Compound & Space group & Case & Method & Remark & Result \\
\hline
K$_4$LaZnSn$_4$BiO$_{10}$ & Pmm2 & - & ML-r²SCAN + SOC & - & spin-orbit-induced spin splitting in the valence band 0.00 meV \\
MgZnNiPtS$_4$ & P-1 & - & ML-DFT (r2SCAN) & - & splitting of the top two valence bands 0.206 eV \\
CaZrTi$_2$O$_7$ & C2 & - & ML-r²SCAN shifted to the HSE06 gap & - & photon energy hν at the 10 per micron onset of direct absorption 5.72 eV \\
Cs3Ca3B5S3O18 & P31m & - & ML-DFT (r2SCAN) & - & second-order elastic constant C$_{12}$ 31 GPa \\
Ag(001) on a V$_2$C(111) (ζ-Fe2N structure) substrate & - & - & ML-r²SCAN+rVV10 & this method failed a lab check & min(W$_{sep}$, 2γ_metal) 2.39 J m⁻² \\
Zr$_4$Ti$_3$Mn$_3$In$_2$W$_6$ & Cmc2$_1$ & - & ML-DFT (r2SCAN) & - & optical absorption per unit volume of a small spherical particle in water between 400 and 700 nm 12.0 μm²/μm³ \\
NaAuSe$_2$ & P4/mbm & at 300 K & ML-r²SCAN+rVV10 & - & median relaxation time of heat-carrying phonons 6.1 ps \\
RuGa$_4$Pt$_5$ & P4/mmm & - & ML-DFT (r2SCAN) & - & d(log moment)/d(log volume) 4.32 \\